These calculated values have been blurred a little, so none is exact

{"compound": "GaP", "system": "S_P-V_P pair carrying total charge -2, zinc-blende", "method": "approximate r2SCAN", "migration energy (in all three dimensions) [eV]": 3.16}
{"compound": "rhombohedral LaAlO3", "system": "vacancy of Al next to a vacancy of O", "method": "approximate HSE06", "remark": "the host may rearrange around v_Al–v_O(+1)", "+1/-1 level, VBM-referenced [eV]": 1.48}
{"compound": "bulk hexagonal BN", "system": "Be_B-H_i pair", "method": "approximate HSE06", "binding energy (positive if they attract) (Be_B(-1) + H_i(-1) → Be_B–H_i(-2)) [eV]": -0.98}
{"compound": "c-In2O3", "system": "N-on-O substitution directly beside F occupying one O site", "method": "approximate HSE06", "binding energy (positive if they attract) (F_O(+1) + N_O(+1) → F_O–N_O(+2)) [eV]": -0.21}
{"compound": "zinc-blende CdTe", "space_group": "F-43m", "system": "As-on-Te substitution and a vacancy on the Te sublattice on neighbouring sites", "method": "approximate HSE06", "remark": "the host may rearrange around As_Te(+1)", "binding energy (positive if they attract) (Fermi level at the valence band's top) [eV]": 0.19}
{"compound": "monoclinic ZrO2", "system": "nitrogen in place of one oxygen atom paired with a H_i interstitial", "method": "approximate HSE06", "remark": "N_O–H_i(+6) may not be converged; N_O–H_i(+5) may not be converged", "ε(+6/+5) − E_V [eV]": 0.76}
{"compound": "rock-salt MgO", "system": "nearest-neighbour configuration of a vacant Mg site and Al on the Mg sublattice", "method": "approximate HSE06", "complex binding energy for total charge 0 [eV]": 0.49}
{"compound": "tetragonal SrTiO3", "system": "Na in place of one Sr atom next to a H_i interstitial", "method": "approximate HSE06", "remark": "sensitive to the host's soft mode; the perfect host can distort, which the reference lacks", "charge-neutral pair binding energy [eV]": 3.16}
{"compound": "wurtzite AlN", "space_group": "P63mc", "system": "S_N-V_N complex", "method": "approximate HSE06", "remark": "S_N–v_N(+4) may not be converged", "ε(+4/+3) referenced to the valence band edge [eV]": 0.42}
{"compound": "Mo", "system": "Ru_Mo with a neighbouring V_Mo, bcc", "method": "approximate r2SCAN", "migration barrier (in all three dimensions) [eV]": 1.22}
{"compound": "monoclinic HfO2", "system": "complex of a Ba_Hf substitution and In substituting for Hf", "method": "approximate HSE06", "remark": "the host may rearrange around Ba_Hf–In_Hf(-1); the host may rearrange around Ba_Hf(0)", "complex binding energy, Ba_Hf(0) + In_Hf(-1) → Ba_Hf–In_Hf(-1) [eV]": 0.82}
{"compound": "cuprite Cu2O", "system": "Zn_Cu-Zn_Cu pair", "method": "approximate HSE06", "binding energy (positive if they attract) (Zn_Cu(0) + Zn_Cu(0) → Zn_Cu–Zn_Cu(0)) [eV]": 0.83}
{"compound": "rutile TiO2", "system": "H interstitial and a single Ga atom replacing Ti on neighbouring sites", "method": "approximate HSE06", "remark": "sensitive to the host's soft mode", "Fermi-level-dependent binding energy at the host's own trapped electron's level [eV]": -0.12}
{"compound": "crystalline InGaZnO4, with Ga and Zn ordered in rows", "system": "Sn_In-V_Ga complex", "method": "approximate HSE06", "ε(-1/-2) − E_V [eV]": 1.2}
{"compound": "zinc-blende AlAs", "space_group": "F-43m", "system": "hydrogen atom at an interstitial site beside silicon substituting for aluminum", "method": "approximate HSE06", "binding energy with the Fermi level at the valence band's top [eV]": -0.23}
{"compound": "SiGe, ordered as zinc blende (the real alloy is random)", "system": "missing germanium atom", "method": "approximate HSE06", "remark": "v_Ge(-2) can rearrange into a lower defect; v_Ge(-3) can rearrange into a lower defect", "thermodynamic charge transition level (-2/-3) from the valence band [eV]": 1.33}
{"compound": "wurtzite GaN", "space_group": "P63mc", "system": "single Li interstitial directly beside the Fe_Ga substitutional defect", "method": "approximate HSE06", "thermodynamic charge transition level (+1/0) from the valence band [eV]": 1.8}
{"compound": "Ta", "space_group": "Im-3m", "system": "Si migration by the vacancy mechanism, bcc, on Ta's site, paired with a vacancy of Ta", "method": "approximate r2SCAN", "long-range migration barrier (in all three dimensions) [eV]": 1.02}
{"compound": "SnO2", "space_group": "P42/mnm", "system": "Sc hopping via vacancies, rutile, on Sn's site, paired with a vacancy of Sn, charge -5", "method": "approximate r2SCAN", "remark": "r2SCAN's barrier changed by -0.33 eV from the smaller supercell to the larger, so it may not be converged in the cell's size; The guest and the vacancy have formal charges of one sign, so they may repel, and be kept together only by the definition", "energy barrier for diffusion (excluding formation) (in all three dimensions) [eV]": 2.37}
{"compound": "LiTaO3", "space_group": "R3c", "system": "migration of interstitial Fe, rhombohedral, charge +3, unpaired electrons: 5", "method": "approximate HSE06", "remark": "If the spin changes on the way, to 3 unpaired electrons, the barrier in r2SCAN could be as low as 2.51 eV", "migration barrier (in all three dimensions) [eV]": 2.65}
{"compound": "low quartz (SiO2)", "system": "nearest-neighbour pair of an interstitial O atom and a single C atom replacing Si", "method": "approximate HSE06", "remark": "C_Si–O_i(-2) is lower with its parts further apart", "binding energy (positive if they attract) (C_Si(0) + O_i(-2) → C_Si–O_i(-2)) [eV]": 0.47}
{"compound": "diamond cubic Si", "space_group": "Fd-3m", "system": "nearest-neighbor pair of a Se atom occupying a Si site and Pt on the Si site", "method": "approximate HSE06", "binding energy of the neutral pair [eV]": 1.91}
{"compound": "rutile GeO2", "system": "N on the O sublattice next to substitutional N on the O site", "method": "approximate HSE06", "equilibrium binding energy at mid-gap [eV]": 0.21}
{"compound": "HfSiO4", "system": "Ta_int in the +2 charge state, zircon-type, unpaired electrons: 1", "method": "approximate r2SCAN", "migration barrier (along [0 0 1]) [eV]": 0.51}